Surrogate-model predictions

[ML-estimated DFT-HSE06] argutite (GeO₂), lithium at the germanium position neighboring scandium at the germanium position (remark: shallow levels aren't counted): transition level ε(0/-1) measured from the VBM = 0.98 eV
[ML-predicted DFT-HSE06] beta-Ga2O3 (C2/m), Ba on Ga's site next to Cl on O's site (remark: shallow levels aren't counted): transition level ε(+2/+1) measured from the VBM = 0.72 eV
[surrogate DFT-HSE06] zinc blende ZnS, fluorine at the sulfur position neighboring the sulfur vacancy (remark: shallow levels aren't counted): transition level ε(+1/-1) measured from the VBM = 2.6 eV
[surrogate DFT-HSE06] 2H-WSe₂ (P6₃/mmc), calcium at the tungsten position neighboring oxygen at the selenium position: association energy (> 0 is attractive) for Fermi level at the conduction band minimum = 0.81 eV
[surrogate DFT-HSE06] m-ZrO₂, beryllium at the zirconium position neighboring germanium at the zirconium position (remark: shallow levels aren't counted): transition level ε(-2/-4) measured from the VBM = 4.01 eV
[ML-predicted DFT-HSE06] beta-Si₃N₄ (P6₃/m), beryllium at the silicon position neighboring the silicon vacancy (remark: shallow levels aren't counted): transition level ε(-1/-2) measured from the VBM = 1.68 eV
[estimated DFT-HSE06] hexagonal GaN, silicon at the gallium position neighboring an oxygen interstitial: association energy (> 0 is attractive) for Si_Ga[+1] + Oᵢ[0] -> (Si_Ga-Oᵢ)[+1] = 0.29 eV
[ML-DFT-HSE06] α-Al₂O₃ (R3̄c), phosphorus at the oxygen position neighboring selenium at the oxygen position: association energy (> 0 is attractive) for Fermi level at the valence band maximum = -1.69 eV
[estimated DFT-HSE06] monoclinic ordered Hf₀.₅Zr₀.₅O₂ (Pc), aluminum at the zirconium position neighboring cadmium at the hafnium position, alloy with ordered site occupancy (remark: shallow levels aren't counted): transition level ε(-1/-3) measured from the VBM = 1.63 eV
[surrogate DFT-HSE06] diamond-cubic Ge (Fd3̄m), V_Ge-mediated Ru_Ge diffusion, -1 charge state: migration barrier = 1.19 eV
[ML-DFT-HSE06] zircon (ZrSiO₄), magnesium at the zirconium position neighboring the zirconium vacancy: association energy (> 0 is attractive) for Mg_Zr[-1] + V_Zr[+1] -> (Mg_Zr-V_Zr)[0] = 1.22 eV
[surrogate DFT-HSE06] 4H-SiC (P6₃mc), aluminum at the carbon position neighboring aluminum at the silicon position: association energy (> 0 is attractive) for Fermi level at the conduction band minimum = -0.89 eV